Neural-network predictions for real and hypothetical materials

ML-DFT-r2SCAN run on Y₂MnNbB₈ (#47) finished: estimated bandgap energy = 0.00 eV